| formula | space group | case | method | swap energy ΔE_swap for two nearby atoms [eV] |
|---|---|---|---|---|
| SnGe2 | Imma | Ge and Sn on each other's sites, charge: 0 | ML-r2SCAN meta-GGA | 0.00 |
| Y8Ge3TeCSe3 | P-6m2 | C and Ge on each other's sites, charge: 0 | ML-r2SCAN meta-GGA | 1.55 |
| Ti2Sc2O7 | #227 | Ti_Sc + Sc_Ti antisite pair, charge: 0 | ML-r2SCAN meta-GGA | 1.22 |
| Ni7Nd7As2Se8 | #12 | Ni_As + As_Ni antisite pair, charge: 0 | ML-r2SCAN meta-GGA | 2.43 |